Properties predicted by machine learning for real and hypothetical materials (not simulated directly).

According to ML-HSE06 + spin-orbit coupling, an InₓGa₁₋ₓAs (x = 0.875)/AlAs₁₋ₓSbₓ (x = 0.25) heterostructure grown on InSb(110) (remark: this method failed a lab check) has an electron barrier from the first layer into the second of 0.91 eV. According to ML-HSE06 + spin-orbit coupling, Si0.625Ge0.25Sn0.125/AlAs0.375P0.625 on AlP(001) (remark: this method failed a lab check) has an electron barrier from the first layer into the second of 0.01 eV. At the ML-HSE06 + spin-orbit coupling level, an InₓGa₁₋ₓAs (x = 0.625)/In₀.₈₁₂₅Al₀.₁₈₇₅As₀.₈₇₅P₀.₁₂₅ heterostructure grown on GaAs(110) (remark: this method failed a lab check) shows an electron barrier from the first layer into the second of 0.14 eV. At the ML-HSE06 + spin-orbit coupling level, a GaAs₁₋ₓSbₓ (x = 0.625)/InₓAl₁₋ₓSb (x = 0.125) heterostructure grown on InP(001) (remark: this method failed a lab check) shows an electron barrier from the first layer into the second of 0.26 eV. At the ML-HSE06 + spin-orbit coupling level, an In₀.₅Al₀.₃₇₅Ga₀.₁₂₅As/In₀.₈₇₅Al₀.₀₆₂₅Ga₀.₀₆₂₅P heterostructure grown on InP(001) (remark: this method failed a lab check) shows an electron barrier from the first layer into the second of 0.02 eV. According to ML-HSE06 + spin-orbit coupling, a Si₁₋ₓGeₓ (x = 0.6875)/Si₁₋ₓGeₓ (x = 0.59375) heterostructure grown on Si₀.₆₂₅Ge₀.₃₇₅(001) (remark: this method failed a lab check) has an electron barrier from the first layer into the second of -0.03 eV. At the ML-HSE06 + spin-orbit coupling level, an In₀.₃₁₂₅Al₀.₅₆₂₅Ga₀.₁₂₅Sb/InₓGa₁₋ₓSb (x = 0.0625) heterostructure grown on InAs(001) (remark: this method failed a lab check) shows an electron barrier from the first layer into the second of -0.44 eV. According to ML-HSE06 + spin-orbit coupling, an InₓAl₁₋ₓAs (x = 0.25)/GaAs₁₋ₓPₓ (x = 0.125) heterostructure grown on InP(001) (remark: this method failed a lab check) has an electron barrier from the first layer into the second of -0.51 eV. At the ML-HSE06 + spin-orbit coupling level, a Si₁₋ₓGeₓ (x = 0.4375)/Ge heterostructure grown on Si(110) (remark: this method failed a lab check) shows an electron barrier from the first layer into the second of 0.04 eV. According to ML-HSE06 + spin-orbit coupling, AlAs0.625Sb0.375/Al0.6875Ga0.3125As0.4375P0.5625 on MgS0.6875Se0.3125(110) (remark: this method failed a lab check) has an electron barrier from the first layer into the second of 0.02 eV. According to ML-HSE06 + spin-orbit coupling, a ZnS₁₋ₓSeₓ (x = 0.375)/AlₓGa₁₋ₓAs (x = 0.25) heterostructure grown on GaAs(001) (remark: this method failed a lab check) has an electron barrier from the first layer into the second of 0.08 eV. At the ML-HSE06 + spin-orbit coupling level, an AlₓGa₁₋ₓP (x = 0.75)/ZnₓMg₁₋ₓSe (x = 0.875) heterostructure grown on GaP(001) (remark: this method failed a lab check) shows an electron barrier from the first layer into the second of 0.22 eV. According to ML-HSE06 + spin-orbit coupling, an In₀.₂₅Ga₀.₇₅As₀.₂₅P₀.₇₅/Zn₀.₈₁₂₅Mg₀.₁₈₇₅S₀.₂₅Se₀.₇₅ heterostructure grown on GaAs(110) (remark: this method failed a lab check) has an electron barrier from the first layer into the second of -0.03 eV. According to ML-HSE06 + spin-orbit coupling, an In₀.₄₃₇₅Al₀.₅₆₂₅As₀.₄₃₇₅P₀.₅₆₂₅/AlₓGa₁₋ₓAs (x = 0.625) heterostructure grown on InP(001) (remark: this method failed a lab check) has an electron barrier from the first layer into the second of 0.04 eV. At the ML-HSE06 + spin-orbit coupling level, an Al₀.₇₅Ga₀.₂₅As₀.₄₃₇₅P₀.₅₆₂₅/InₓAl₁₋ₓP (x = 0.125) heterostructure grown on GaAs(001) (remark: this method failed a lab check) shows an electron barrier from the first layer into the second of -0.18 eV. At the ML-HSE06 + spin-orbit coupling level, a ZnS₁₋ₓTeₓ (x = 0.8125)/InₓGa₁₋ₓP (x = 0.8125) heterostructure grown on In₀.₈₁₂₅Ga₀.₁₈₇₅P(110) (remark: this method failed a lab check) shows an electron barrier from the first layer into the second of -0.76 eV. According to ML-HSE06 + spin-orbit coupling, In0.875Ga0.125As/Al0.0625Ga0.9375As0.9375P0.0625 on GaAs(001) (remark: this method failed a lab check) has an electron barrier from the first layer into the second of 0.64 eV. At the ML-HSE06 + spin-orbit coupling level, an In₀.₆₈₇₅Al₀.₃₁₂₅As₀.₁₈₇₅P₀.₈₁₂₅/CdS₁₋ₓSeₓ (x = 0.5625) heterostructure grown on Cd₀.₄₃₇₅Mg₀.₅₆₂₅S(001) (remark: this method failed a lab check) shows an electron barrier from the first layer into the second of -0.77 eV. According to ML-HSE06 + spin-orbit coupling, an InₓAl₁₋ₓAs (x = 0.1875)/Ge heterostructure grown on InP(001) (remark: this method failed a lab check) has an electron barrier from the first layer into the second of -0.53 eV. At the ML-HSE06 + spin-orbit coupling level, GaAs0.125Sb0.875/CdS on Ge(110) (remark: this method failed a lab check) shows an electron barrier from the first layer into the second of -0.42 eV. According to ML-HSE06 + spin-orbit coupling, AlAs0.6875P0.3125/MgS0.875Te0.125 on InP(001) (remark: this method failed a lab check) has an electron barrier from the first layer into the second of 0.51 eV. According to ML-HSE06 + spin-orbit coupling, In0.0625Al0.125Ga0.8125N/In0.3125Ga0.6875N on AlN(0001) (remark: this method failed a lab check) has an electron barrier from the first layer into the second of -0.82 eV. According to ML-HSE06 + spin-orbit coupling, In0.125Al0.625Ga0.25N/Al0.8125Ga0.1875N on GaN(10−10) (remark: this method failed a lab check) has an electron barrier from the first layer into the second of 0.60 eV. At the ML-HSE06 + spin-orbit coupling level, an In₀.₃₇₅Al₀.₅₆₂₅Ga₀.₀₆₂₅N/CdₓZn₁₋ₓO (x = 0.25) heterostructure grown on GaN(0001) (remark: this method failed a lab check) shows an electron barrier from the first layer into the second of -0.49 eV. According to ML-HSE06 + spin-orbit coupling, Hg0.1875Mg0.8125Se/MgS0.0625Se0.9375 on Hg0.1875Mg0.8125Se(001) (remark: this method failed a lab check) has an electron barrier from the first layer into the second of 0.73 eV. At the ML-HSE06 + spin-orbit coupling level, InAs0.0625P0.9375/Hg0.3125Mg0.6875Se on GaAs0.4375Sb0.5625(110) (remark: this method failed a lab check) shows an electron barrier from the first layer into the second of 0.03 eV. At the ML-HSE06 + spin-orbit coupling level, a CdₓMg₁₋ₓSe (x = 0.4375)/In₀.₁₂₅Al₀.₆₂₅Ga₀.₂₅As₀.₃₇₅Sb₀.₆₂₅ heterostructure grown on InAs(001) (remark: this method failed a lab check) shows an electron barrier from the first layer into the second of 0.47 eV. According to ML-HSE06 + spin-orbit coupling, In0.625Ga0.375As/In0.4375Ga0.5625As0.8125P0.1875 on InP(110) (remark: this method failed a lab check) has an electron barrier from the first layer into the second of 0.08 eV. According to ML-HSE06 + spin-orbit coupling, an InₓAl₁₋ₓN (x = 0.25)/AlₓGa₁₋ₓN (x = 0.875) heterostructure grown on ZnO(0001) (remark: this method failed a lab check) has an electron barrier from the first layer into the second of 0.95 eV. According to ML-HSE06 + spin-orbit coupling, an In₀.₈₇₅Ga₀.₁₂₅As₀.₇₅Sb₀.₂₅/AlAs heterostructure grown on Al₀.₁₈₇₅Ga₀.₈₁₂₅Sb(110) (remark: this method failed a lab check) has an electron barrier from the first layer into the second of 0.65 eV. According to ML-HSE06 + spin-orbit coupling, Al0.25Ga0.75As/Al0.375Ga0.625As0.75Sb0.25 on InP(001) (remark: this method failed a lab check) has an electron barrier from the first layer into the second of 0.21 eV. According to ML-HSE06 + spin-orbit coupling, an AlₓGa₁₋ₓAs (x = 0.0625)/Si₁₋ₓSnₓ (x = 0.125) heterostructure grown on GaAs(110) (remark: this method failed a lab check) has an electron barrier from the first layer into the second of -0.31 eV.